{"compound": "Mn3ZnCu7Pd9Pt5", "space_group": "#11", "method": "ML-r2SCAN", "interband ε2 (2 eV)": 21.3}
{"compound": "BiRhS2", "space_group": "#156", "method": "ML-r²SCAN+rVV10", "interband ε2 (2 eV)": 16.3}
{"compound": "Y8GeO7", "space_group": "#225", "method": "ML-r²SCAN+rVV10", "interband ε2 (2 eV)": 5.22}
{"compound": "Zn2MgNi9", "space_group": "#72", "method": "ML-r2SCAN", "interband ε2 (2 eV)": 18.4}
{"compound": "Mg2Co5B2Sb", "space_group": "#127", "method": "ML-r2SCAN", "interband ε2 (2 eV)": 18.2}
{"compound": "NiPdZn6", "space_group": "#123", "method": "ML-r2SCAN", "interband ε2 (2 eV)": 10.9}
{"compound": "Zr4BC", "space_group": "#74", "method": "ML-r2SCAN", "interband ε2 (2 eV)": 16.3}
{"compound": "Ti2Al3Ir24RuRh6", "space_group": "#12", "method": "ML-r2SCAN", "interband ε2 (2 eV)": 39.8}
{"compound": "Mg4C2LaS", "space_group": "#187", "method": "ML-r2SCAN", "interband ε2 (2 eV)": 7.5}
{"compound": "Ca4GaGe2SbRu2", "space_group": "R-3m", "method": "ML-r2SCAN", "interband ε2 (2 eV)": 13.5}
{"compound": "Sc6GeSe5", "space_group": "#12", "method": "ML-r2SCAN", "interband ε2 (2 eV)": 4.37}
{"compound": "Zn6Ir2Ag", "space_group": "#71", "method": "ML-r2SCAN", "interband ε2 (2 eV)": 15.7}